Estimates from a network trained on simulations for possibly hypothetical materials:

zirconia covered by Y3Ru, with 7 interfacial O atoms per nm² by ML-r2SCAN meta-GGA (remark: a learned potential made the glass) => unrelaxed work of separation 3.9 J/m²
RbHf2Tl3F12 (P-3m1) by ML-HSE06+D3 => formation energy -3.2 eV per atom
C17H11NO (P-1), (2-11)-oriented surface by ML-r2SCAN meta-GGA => adsorption energy of S by r2SCAN 0.1 eV
Br-doped Pt at 700 K by ML-r2SCAN meta-GGA => free energy of segregation to grain boundaries -1.0 eV